Calculated results with some random noise added

The carbon-zinc pair (C$_{Al}$–Zn$_{Al}$) in corundum (alumina) was studied in approximate HSE06, where its ε(3+/2+) − E$_v$ equals 0.05 eV.
C on O's site next to interstitial Cu in monoclinic HfO2 in P21/c was studied in approximate HSE06 (remark: a level of C_O–Cu_i may be missing), where its ε(0/1-) − E$_v$ equals 2.89 eV.
Within approximate HSE06, the aluminum-hydrogen pair (Al$_{Hf}$–H$_{i}$) in ordered Hf$_{0.5}$Zr$_{0.5}$O$_2$ in Pc, #7 (an ordered alloy) is found to have an ε(0/2-) − E$_v$ of 4.58 eV.
Within approximate HSE06, the fluorine-vacancy pair (F$_{O}$–Va$_{O}$) in hafnon (hafnium silicate) is found to have an ε(2-/3-) − E$_v$ of 6.64 eV.
Within approximate HSE06, the carbon-iron pair (C$_{Ga}$–Fe$_{Ga}$) in α-gallium nitride is found to have an ε(1+/0) − E$_v$ of 1.79 eV.
Within approximate HSE06, the zirconium-vacancy pair (Zr$_{Al}$–Va$_{Al}$) in 2H-aluminum nitride is found to have an ε(2+/1+) − E$_v$ of -0.69 eV.
Within approximate HSE06, interstitial H next to interstitial H in MgO in Fm-3m is found to have an ε(0/2-) − E$_v$ of 5.9 eV.
Within approximate HSE06, a substitutional zinc atom in diamond cubic silicon in Fd-3m, #227 is found to have an ε(1-/2-) − E$_v$ of 0.56 eV.
Within approximate HSE06, the germanium-vacancy pair (Ge$_{Si}$–Va$_{N}$) in β-silicon nitride is found to have an ε(1-/2-) − E$_v$ of 4.38 eV.
The silicon-vacancy pair (Si$_{Ga}$–Va$_{Ga}$) in zinc blende gallium arsenide in F-43m, #216 was studied in approximate HSE06, where its ε(0/1-) − E$_v$ equals 0.07 eV.
A vacant zinc site in zinc blende ZnS was studied in approximate HSE06 (remark: the host may rearrange around v_Zn(+1)), where its ε(1+/0) − E$_v$ equals 0.15 eV.
Within approximate HSE06, the magnesium-zinc pair (Mg$_{In}$–Zn$_{In}$) in bixbyite indium oxide in Ia-3, #206 is found to have an ε(0/2-) − E$_v$ of 1.66 eV.
Within approximate HSE06, Ge on Si's site next to Mg on Si's site in α-quartz SiO2 in P3221 (remark: the host may rearrange around Ge_Si–Mg_Si(+2); the host may rearrange around Ge_Si–Mg_Si(+1)) is found to have an ε(2+/1+) − E$_v$ of 0.24 eV.
P on Ge's site next to a vacancy of Si in zinc-blende SiGe in F-43m (an ordered alloy) was studied in approximate HSE06, where its ε(1+/0) − E$_v$ equals 0.13 eV.
Within approximate HSE06, the nitrogen-silicon pair (N$_{O}$–Si$_{Y}$) in bixbyite yttrium oxide is found to have an ε(0/2-) − E$_v$ of 4.7 eV.
The aluminum-fluorine pair (Al$_{Si}$–F$_{O}$) in zirconium silicate (ZrSiO$_4$) in I4$_1$/amd, #141 was studied in approximate HSE06, where its ε(1+/0) − E$_v$ equals 0.07 eV.
Within approximate HSE06, the vacancy-vacancy pair (Va$_{N}$–Va$_{Si}$) in sinoite (disilicon dinitride oxide) (remark: v_N–v_Si can rearrange into a lower defect) is found to have an ε(2+/1+) − E$_v$ of 0.45 eV.
Within approximate HSE06, Al on Zr's site next to C on O's site in monoclinic ZrO2 in P21/c is found to have an ε(2+/1+) − E$_v$ of 3.35 eV.
Within approximate HSE06, a gallium antisite on the antimony site in zinc blende gallium antimonide in F-43m, #216 (remark: Ga_Sb(0) may not be converged; Ga_Sb(-1) may not be converged) is found to have an ε(0/1-) − E$_v$ of 0.52 eV.
The vacancy-vacancy pair (Va$_{Ga}$–Va$_{O}$) in IGZO (InGaZnO$_4$) in P2/m, #10 (an ordered alloy) was studied in approximate HSE06 (remark: the host may rearrange around v_Ga–v_O(+2); a lower state of v_Ga–v_O(+2) may be missing), where its ε(2+/0) − E$_v$ equals 1.14 eV.
The nitrogen-vacancy pair (N$_{O}$–Va$_{O}$) in hexagonal lanthanum oxide was studied in approximate HSE06 (remark: a level of N_O–v_O may be missing), where its ε(2-/3-) − E$_v$ equals 5.45 eV.
Ge vacancy in α-quartz GeO2 in P3121 was studied in approximate HSE06 (remark: v_Ge can rearrange into a lower defect), where its ε(0/2-) − E$_v$ equals 2.97 eV.